Calculated results with some random noise added

| compound | system | theory | remark | charge-state transition level (2-/3-) referenced to the VBM [eV] |
|---|---|---|---|---|
| monoclinic HfO<sub>2</sub> | complex formed by Ta incorporated on the Hf sublattice and a N interstitial defect | approximate HSE06 | Ta_Hf–N_i(-2) can rearrange into a lower defect; Ta_Hf–N_i can rearrange into a lower defect | 5.11 |